compound & space group & method & plasma frequency [eV] \\
\hline
LaIrSi$_{2}$ & Pnma & ML-DFT-r2SCAN & 2.08 \\
La$_{3}$Sn$_{6}$Rh$_{2}$O$_{4}$ & I4/mmm & ML-DFT-r2SCAN & 3.09 \\
HfNiPt$_{6}$ & C2/m & ML-DFT-r2SCAN & 3.60 \\
V3W2O & Cmmm & ML-DFT-r2SCAN & 4.60 \\